This document contains no calculations or measurements, only machine-learned estimates of what each named method would give. Some random noise has been added.

[ML-estimated HSE06] The defect binding energy (pair and separate parts all uncharged, positive means bound) for a single Ag atom replacing W as a nearest neighbour of Mo at a site normally held by W in bulk 2H-WSe2 is 0.6 eV.
In the ML-estimated HSE06 description of an extra Fe atom between lattice sites and C at a site normally held by Ge on neighbouring sites in quartz-type GeO2, the binding energy (neutral pair relative to its separate neutral parts, positive if bound) is about 1.35 eV.
The dopant segregation energy (best interface site relative to the semiconductor interior, negative if the interface is preferred) that ML-estimated r2SCAN assigns to an interstitial vanadium atom at the interface between Ir2Si (Co2Si type) and Si(110) (remark: an idealized interface) is -2.20 eV.
The ML-estimated HSE06 prediction for the defect binding energy (pair and separate parts all uncharged, positive means bound) of Sn at a site normally held by Hf as a nearest neighbour of the As_Hf substitutional defect in monoclinic HfO2 is 0.70 eV.
The ML-estimated HSE06 number for the binding energy (cost of moving the two defects far apart, all species neutral) of Pt on the Ge sublattice directly beside Te occupying one Ge site in germanium is 1.62 eV.
Based on ML-estimated r2SCAN+rVV10, the impurity-modified work of separation for the Cu(111)/X1 oxyorthosilicate-type La2SiO5(100) boundary decorated with 4.8 atoms of B per square nanometre (remark: this method failed a lab check: a work of adhesion's change between two substrates) is estimated at 1.5 J/m2.
When the Si_S substitutional defect and a single Mo adatom side by side in monolayer WS2 is treated with ML-estimated HSE06, the neutral-state binding energy is about 2.99 eV.
Q: What is the ML-estimated r2SCAN relaxed work of separation (cost per unit area of detaching the film, with the impurity on the more favourable face) for the Au(111)/TiN(110) (rock salt structure) junction incorporating S impurities at 2.0e14 cm⁻² (remark: not checked against measurements)? A: about 1.0 J/m².
Turning to the Cr(110)/α-MoB-type WB(112) junction incorporating F impurities at 5.2e14 cm⁻² (remark: not checked against measurements), the ML-estimated r2SCAN relaxed separation work amounts to 1.80 J/m².
In the case of the Zr3Si2/Ge(111) interface with interstitial C (remark: an idealized interface), the minimum segregation energy (interface minus semiconductor interior, at the most favourable site) from ML-estimated r2SCAN is -3.3 eV.
For germanium containing the F interstitial attached to a complex of one vacancy and four Mg on adjoining lattice sites, ML-estimated HSE06 gives the trap binding energy (last interstitial only, all species neutral, positive if trapped) as about 4.6 eV.
